Values estimated by a neural network for real and hypothetical materials

Task: estimate the ML-r2SCAN meta-GGA result for YAg5S4 (space group Immm).
Answer: mean sound speed 1.75 km/s

Task: estimate the ML-r2SCAN+rVV10 result for Ru₅Si₃(010) on top of cubic LaAlO₃(110), lattice match 2.
Answer: shortest distance across 1.77 Å

Task: estimate the ML-r2SCAN meta-GGA result for Mg₈Si₃Ge₃ (space group P6/mmm).
Answer: resistivity times mean free path along worst axis 35.8 ×10⁻¹⁶ Ω m²

Q: What does ML-r2SCAN+rVV10 and r2SCAN give for Mg₅Te₄S (space group I4̄m2)?
A: The largest longitudinal d is 5.5 pC/N.

Task: estimate the ML-r2SCAN meta-GGA result for CaMg₂₂Zn₂In₂Ag₂ (space group P3m1).
Answer: resistivity times mean free path 19.3 ×10⁻¹⁶ Ω m²

Q: What does ML-r2SCAN+SOC give for TlHBrF (space group R3m)?
A: The conduction spin splitting is 40.6 meV.

Q: What does ML-r2SCAN meta-GGA give for K₂In₂Te₇ (space group C2/c)?
A: The isochoric specific heat at 298 K is 0.225 J/(g K).

Task: estimate the ML-r2SCAN+rVV10 result for CdAuTe₂ (space group I4̄2d).
Answer: interband ε2 (0.5 eV) 25.2

Q: What does ML-r2SCAN meta-GGA give for SrAuAs₂ (space group Cmcm)?
A: The interband ε2 (0.5 eV) is 24.1.

Q: What does ML-r2SCAN, against HSE06's band edges give for interstitial Cu in CaTi4O9 (space group Pmmn)?
A: The defect's deepest level, from the nearer band edge is 1.62 eV.

Q: What does ML-r2SCAN meta-GGA give for Sc₂Pt₂As (space group C2/c)?
A: The formation energy with spin-orbit coupling is -1.17 eV/atom.

Task: estimate the ML-r2SCAN+rVV10 result for Ag₂ZnSiTeSe₃ (space group Cm).
Answer: vibrational free energy (298 K) -44 meV/atom